A fitted model's guesses for real and hypothetical materials (not simulated directly):

When a (10-12)-oriented hexagonal ordered OsGe0.5Si0.5 surface (space group P-6m2, No. 187) is calculated with ML-DFT (r2SCAN), the E_surf is 1.91 J/m².

When the point defect V_{Be} in tetragonal Zn3BeTe4 (space group I-42m, No. 121) is calculated with ML-r2SCAN+rVV10 with HSE06 band edges (remark: further charges may be stable), the (0/-1) defect level above the top of the valence band is 0.23 eV.

We ran ML-DFT (r2SCAN) on the point defect V_{Sc}× in hexagonal GdSc2 (space group P6/mmm, No. 191) (Sc-rich) and found that its energy of formation is 1.68 eV.

When the point defect Al_{i} in triclinic Ca3MgAlSiN15 (space group P-1, No. 2) is calculated with ML-r2SCAN with HSE06 band edges (remark: further charges may be stable), the (+1/0) defect level above the top of the valence band is 2.35 eV.

When N vacancy (V_{N}) diffusion in triclinic Si9Te3N7O (space group P-1, No. 2) (ion charge: 1, path: the easiest) is calculated with ML-HSE06 on a learned potential's paths, the migration energy barrier is 1.82 eV.

When Ru(0001)/Li3PO4(110) (lithiophosphate structure) is calculated with ML-r2SCAN+rVV10 (remark: this method failed a lab check), the work of separation (WoS) is 0.68 J/m².

We ran ML-r2SCAN+rVV10 on C2/m SrBi2O4(100) on P42/m PdS(001) (remark: this method failed a lab check) and found that its work of interfacial separation is 0.62 J/m².

When CaTiO3/AgSbO3, coherently strained to (001)-oriented LaInO3 is calculated with an ML model of a dielectric-dependent hybrid + spin-orbit coupling (remark: this method failed a lab check), the conduction band offset of AgSbO3 with respect to CaTiO3 is -2.07 eV.